Estimates for ideal, clean interfaces

Task: estimate the ML-estimated r2SCAN+rVV10 result for a Sr(001) coating on Al₂O₃(100) (β-gallia type) (remark: this method failed a lab check: a work of adhesion's change between two substrates).
Answer: work of separation 0.4 J/m2